# Learned estimates of DFT results for materials that may not exist

ML-DFT (r2SCAN) run on In₃Ga₃WN₈ (indium gallium tungsten nitride) (P2/m, No. 10), (001) slab finished: surface energy γ = 0.75 J/m^2
ML-DFT (r2SCAN) run on La₃YCu₁₂N₁₂ (lanthanum yttrium copper nitride) (P6₃/mmc, No. 194), (101̄0) slab finished: surface energy γ = 1.06 J/m^2
ML-DFT (r2SCAN) run on Ba₁₆PrAg₈Sc₇O₃₂(110) slab (I4/mmm, No. 139) finished: surface energy γ = 0.93 J/m^2
ML-DFT (r2SCAN) run on MnFeAs (P4/nmm), (100) surface finished: surface energy γ = 1.22 J/m^2